Surrogate-model predictions

When the Cl-on-As substitution immediately neighbouring the Fe-on-Ga substitution in zinc-blende GaAs in F-43m is calculated with ML-estimated HSE06, the complex binding energy, Cl_As(0) + Fe_Ga(-1) → Cl_As–Fe_Ga(-1) is 0.63 eV.
We ran ML-predicted HSE06 on a complex of a Sc atom occupying a Hf site and Zr at a Hf site in Hf0.5Zr0.5O2 in hafnia's polar orthorhombic form, with Hf and Zr in alternate (001) planes and found that its energy released by the reaction Sc_Hf(+1) + Zr_Hf(0) → Sc_Hf–Zr_Hf(+1) is 0.11 eV.